Surrogate-model predictions for known or invented materials (not calculations):

Calculations on the (1 0 0) facet of orthorhombic indium oxyhydroxide (InO(OH)) (Pnma, orthorhombic) with ML-r²SCAN+rVV10 yield an E_vac − E_VBM of 7.04 eV.